ML-r2SCAN+rVV10 gives amorphous Sn73In20Zn7 oxide (remark: a learned potential made the glass) a mass density of 6.61 g/cm³.

ML-r²SCAN gives the (001) surface of CaScO2F (P4/nmm) (from the bulk band edges) an ionization energy of 5.50 eV.

ML-r2SCAN+rVV10 with HSE06 band edges predicts that Fm-3m TiN(100) on Pmn21 Ag3PS4(100), fit 2 (remark: this method failed a lab check) has an n-type Schottky barrier of 0.38 eV.

ML-r2SCAN+U and HSE06 gives Ca2CoTeO6 (P21/c) a low-frequency dielectric constant of 13.1.

ML-r2SCAN+rVV10 gives CsAgGe2O3 (R-3m) an E$_{f}$ of -1.30 eV/atom.

ML-r2SCAN with HSE06's shift predicts that glassy B$_{0.44}$Hf$_{0.31}$Nb$_{0.25}$O$_{1.905}$ (remark: a learned potential made the glass; this method failed a lab check) has a predicted E$_{Tauc}$ of 4.50 eV.

ML-HSE06+SOC predicts that a Zn$_{x}$Mg$_{1-x}$Se (x = 0.4375)/AlAs heterostructure, coherently strained to (110)-oriented Ge (remark: this method failed a lab check) has a valence band lineup (Zn$_{0.4375}$Mg$_{0.5625}$Se measured from AlAs) of -1.00 eV.

ML-RPBE predicts that a (131) slab of Ag$_{5}$Ga (#65) has a ΔE_H (RPBE) of 0.29 eV.

ML-r2SCAN+rVV10 predicts that monoclinic Rb2Ag2USe4(001) (C2/m) has an ionization energy of 2.14 eV.

ML-HSE predicts that ZnSiO$_{3}$ (#4) has a low-frequency dielectric constant of 5.70.

an ML model of a dielectric-dependent hybrid+SOC predicts that a PbSn$_{x}$Ti$_{1-x}$O$_{3}$ (x = 0.75)/SrZr$_{x}$Sn$_{1-x}$O$_{3}$ (x = 0.25) heterostructure, coherently strained to (001)-oriented SrTiO$_{3}$ (remark: this method failed a lab check) has a valence band lineup (PbSn$_{0.75}$Ti$_{0.25}$O$_{3}$ measured from SrZr$_{0.25}$Sn$_{0.75}$O$_{3}$) of 1.36 eV.

ML-r2SCAN+rVV10 gives a neutral missing selenium atom in ordered MgSe$_{0.75}$S$_{0.25}$ (#31) (Se-rich regime) a ΔE$_{f}$ of 4.63 eV.

ML-r²SCAN predicts that a (001) slab of NaPb$_{2}$O (#51) has an E$_{surf}$ of 0.19 J/m^2.

ML-r²SCAN gives Na$_{2}$LaAtO$_{6}$ (#148) an effective hole mass of 3.9 mₑ.

ML-r²SCAN gives CuMg$_{2}$SbS$_{4}$ (#121) (remark: without LO-TO splitting) a highest Γ-point phonon frequency of 334 cm-1.

ML-r²SCAN gives Fe$_{4}$RhGe (#123) a predicted band gap of 0.00 eV.

ML-r2SCAN+rVV10 with HSE06 band edges predicts that monolayer SnO on Zr(10-10) (remark: this method failed a lab check) has an n-type Schottky barrier of 1.88 eV.

ML-r²SCAN predicts that a (111) slab of LaMgGa (#216) has a work function Φ of 2.73 eV.

ML-r²SCAN predicts that Ba$_{3}$MgO$_{4}$ (#47) has a K$_{0}$ of 79 GPa.

ML-r2SCAN+rVV10 with HSE06 band edges gives the Ru (11$\bar{2}$0)–1L-antimonene interface (remark: this method failed a lab check) an n-type Schottky barrier of 1.01 eV.

ML-r²SCAN gives As4TeO13 (Imma) a low-frequency dielectric constant of 11.8.

ML-r2SCAN with HSE06's shift gives glassy As$_{30}$Ge$_{14}$Se$_{56}$ (remark: a learned potential made the glass; this method failed a lab check) a predicted E$_{Tauc}$ of 1.57 eV.

ML-r²SCAN gives SiO$_{2}$/HfO$_{2}$ (amorphous, oxide dipole layer with Be/Nb = 50/50, Be + Nb dose: 10.9×10¹⁴ atoms/cm²) (remark: a learned potential made the glass; this method failed a lab check; the HfO2 is largely crystalline) a ΔV$_{T}$ of -0.029 V.

ML-r²SCAN gives glassy Ge$_{32}$S$_{16}$Si$_{38}$Te$_{14}$ (remark: a learned potential made the glass) a static k value of 16.0.

ML-r2SCAN+rVV10 with HSE06 band edges predicts that MgBr$_{2}$ (0001) grown on Ge (100) has a valence band lineup (MgBr$_{2}$ measured from Ge) of -3.59 eV.

ML-r²SCAN gives amorphous In35Sn33Hf32 oxide (remark: a learned potential made the glass) a static k value of 16.5.

ML-r2SCAN+rVV10 with HSE06 band edges gives Ba on Rb's site in RbDy2Cl7 (Pnma) (in the growth that favours it most) (remark: further charges may be stable) a defect formation energy at mid-gap of -1.27 eV.

ML-r²SCAN gives a dilute solid solution of magnesium in face-centered cubic Al an enthalpy of dissolution of the solute from its elemental form of 0.29 eV.

ML-r2SCAN+U+rVV10 predicts that a (0001) slab of MgMnGe$_{2}$O$_{6}$ (#146) has an ionization energy of 4.53 eV.

ML-r2SCAN+rVV10 with HSE06 band edges predicts that Re (0001) on rock salt-type KCl (001) has an n-type Schottky barrier of 2.78 eV.

ML-RPBE predicts that a (111) slab of V$_{2}$RuSi$_{3}$ (#69) has a ΔE_N (RPBE) of -0.78 eV.

ML-r²SCAN gives Hf$_{4}$C$_{2}$AsP (#164) an E$_{f}$ of -1.17 eV/atom.